Machine-learning estimates, not calculations

Within ML-r2SCAN+rVV10, the cubic CdO (100)/tetragonal XeF₂ (101) interface is found to have a work of separation of 0.4 J/m².

Within ML-r2SCAN+rVV10, the cubic IrSb₃ (110)/cubic MgSe₂ (110) interface is found to have a work of separation of 1.35 J/m².

the trigonal PtSe₂ (0001)/cubic CoSi (111) interface was studied in ML-r2SCAN+rVV10, where its work of separation equals 2.23 J/m².

Within ML-r2SCAN+rVV10, the MgF₂ (100) (rutile structure)/Al (001) interface (remark: this method failed a lab check: a work of adhesion's change between two substrates) is found to have a work of separation of 0.22 J/m².

Within ML-r2SCAN+rVV10, the hexagonal CuS (0001)/orthorhombic TiSi (001) interface is found to have a work of separation of 2.38 J/m².

Within ML-r2SCAN+rVV10, the hexagonal Co (0001)/cubic ZrMo₂ (111) interface is found to have a work of separation of 4.76 J/m².

P-6m2 MoP(10-10) on I41/a CaMoO4(112) was studied in ML-r2SCAN+rVV10 (remark: this method failed a lab check: work of separation), where its work of separation equals 0.53 J/m².

Within ML-r2SCAN+rVV10, the cubic YH₂ (110)/cubic Al (100) interface is found to have a work of separation of 1.45 J/m².

Within ML-r2SCAN+rVV10, the trigonal V₆C₅ (0001)/tetragonal CdZnTe₂ (100) [zincblende (110)] interface (remark: this method failed a lab check: work of separation) is found to have a work of separation of 1.42 J/m².

Within ML-r2SCAN+rVV10, the orthorhombic Ir₂Si (001)/trigonal HfTe₂ (0001) interface is found to have a work of separation of 0.96 J/m².

P-3m1 Pr2O3(0001) on Cmcm MgTi2O5(001) was studied in ML-r2SCAN+rVV10, where its work of separation equals 1.52 J/m².

Within ML-r2SCAN+rVV10, the TaN (101̄1) (ε-TaN structure)/In (101) interface (remark: this method has passed no lab check, and failed one on pairs that react) is found to have a work of separation of 1.68 J/m².

Within ML-r2SCAN+rVV10, the cubic Fe (110)/cubic BaZrO₃ (100) interface (remark: this method failed a lab check: work of separation) is found to have a work of separation of 1.07 J/m².

the hexagonal Pt₂Si₃ (101̄0)/hexagonal ZrTe (101̄0) interface was studied in ML-r2SCAN+rVV10, where its work of separation equals 0.78 J/m².

the V₂C (111) (ζ-Fe2N structure)/Ba (110) interface was studied in ML-r2SCAN+rVV10 (remark: this method has passed no lab check, and failed one on pairs that react), where its work of separation equals 1.85 J/m².

the cubic CoSi (111)/hexagonal Ta₄AlC₃ (0001) interface was studied in ML-r2SCAN+rVV10, where its work of separation equals 5.01 J/m².

Within ML-r2SCAN+rVV10, the tetragonal ZrH₂ (101)/orthorhombic SrBi₂Ta₂O₉ (100) interface (remark: this method failed a lab check: work of separation) is found to have a work of separation of 2.25 J/m².

Within ML-r2SCAN+rVV10, P63/mmc CuS(0001) on Pmc21 InGaN2(010) [wurtzite (10-10)] (remark: this method failed a lab check: work of separation) is found to have a work of separation of 1.63 J/m².

the cubic Nb₃Ge (100)/tetragonal Y₂BiO₂ (001) interface was studied in ML-r2SCAN+rVV10, where its work of separation equals 2.71 J/m².

Within ML-r2SCAN+rVV10, the tetragonal SnF₄ (001)/cubic SiGe (110) interface is found to have a work of separation of 1.37 J/m².

Within ML-r2SCAN+rVV10, Cmcm CaAg(010) on P63/mmc AlTi4N3(0001) is found to have a work of separation of 2.17 J/m².

the orthorhombic PdSi (011)/orthorhombic PdGe (011) interface was studied in ML-r2SCAN+rVV10, where its work of separation equals 2.59 J/m².

Within ML-r2SCAN+rVV10, the tetragonal TiAl₃ (112)/monoclinic NbTe₂ (201̄) interface is found to have a work of separation of 0.96 J/m².

Within ML-r2SCAN+rVV10, the orthorhombic Ni₃B (010)/cubic PdCu₃ (111) interface is found to have a work of separation of 4.04 J/m².

Fd-3m C(110) on F-43m LiAlGe(110) was studied in ML-r2SCAN+rVV10, where its work of separation equals 3.53 J/m².

P-421m BaTe3(100) on I4/m Ga2Te5(100) was studied in ML-r2SCAN+rVV10, where its work of separation equals 0.38 J/m².

Within ML-r2SCAN+rVV10, the tetragonal TiAl (001)/rhombohedral LiPb (112̄0) interface is found to have a work of separation of 2.44 J/m².

Na(110) on TiB(210) (FeB structure) was studied in ML-r2SCAN+rVV10 (remark: this method has passed no lab check, and failed one on pairs that react), where its work of separation equals 1.25 J/m².

Within ML-r2SCAN+rVV10, the cubic BAs (110)/tetragonal MgTa₂O₆ (101) interface is found to have a work of separation of 1.08 J/m².

Within ML-r2SCAN+rVV10, the tetragonal Gd₂BiO₂ (101)/cubic AlAs (110) interface (remark: this method failed a lab check: work of separation) is found to have a work of separation of 0.95 J/m².

Within ML-r2SCAN+rVV10, P-6m2 NbN(10-12) on I4/mmm SrGa4(101) is found to have a work of separation of 3.13 J/m².

the rhombohedral PtCoO₂ (0001)/cubic Mo₃Si (110) interface was studied in ML-r2SCAN+rVV10, where its work of separation equals 6.15 J/m².